Estimated by a model fitted to DFT

According to ML-estimated HSE06, a complex of a Br atom occupying an As site and Si on the In site in CuAu-I ordered InGaAs2 [P-4m2] (an ordered alloy) has a binding energy in the neutral charge state of -0.34 eV.
According to ML-HSE06, Ta substituting for Al next to a Ta_Al substitution in θ-Al2O3 (remark: shallow levels aren't counted) has a transition level above valence band (+4/+3) of 3.01 eV.
At the ML-estimated HSE06 level, a sodium interstitial beside a missing yttrium atom in cubic Y2O3 [Ia-3] (remark: shallow levels aren't counted) shows a thermodynamic +1/-2 level above the valence band of 1.44 eV.
According to estimated HSE06, substitutional Sc on the Zr site and one Si atom in place of a host O atom on neighbouring sites in monoclinic ZrO2 [P21/c] (remark: shallow levels aren't counted) has a ε(+1/-1) − E_V of 3.26 eV.
According to estimated HSE06, Ti migration by the interstitial mechanism in WSe2 [P63/mmc] (bulk 2H, charge +1) has a diffusion barrier of 1.55 eV.
At the ML-estimated HSE06 level, Ag on Si's site next to interstitial Cr in diamond cubic Si [Fd-3m] (remark: shallow levels aren't counted) shows a 0/-1 thermodynamic level (from VBM) of 0.89 eV.
According to surrogate HSE06, the nearest-neighbour configuration of one Sc atom in place of a host Si atom and the Cl_C substitutional defect in 4H-SiC (remark: shallow levels aren't counted) has a -1/-2 thermodynamic level (from VBM) of 3.11 eV.
At the ML-estimated HSE06 level, C in place of one Zn atom next to a V_S vacancy in zinc-blende ZnS shows a binding energy of the complex formed via C_Zn(+2) + v_S(+2) → C_Zn–v_S(+4) of -0.74 eV.
According to ML-predicted HSE06, the Ca_Hf-Ca_Hf pair in monoclinic HfO2 [P21/c] (remark: shallow levels aren't counted) has a thermodynamic charge transition level (+1/0) from the valence band of 0.34 eV.
According to ML-estimated HSE06, the first-neighbour pair formed by Ga on the Mo sublattice and a single As atom replacing S in 2H-MoS2 [P63/mmc] has a binding energy (attraction positive) for As_S(0) + Ga_Mo(0) → As_S–Ga_Mo(0) of 0.85 eV.
According to estimated r2SCAN, interstitial Co in the +1 charge state in BN (zinc-blende) has a migration barrier of 1.29 eV.
According to ML-estimated HSE06, an interstitial K atom adjacent to one C atom in place of a host O atom in bixbyite In2O3 has a charge-conserving binding energy for C_O(+2) + K_i(+1) → C_O–K_i(+3) of -0.55 eV.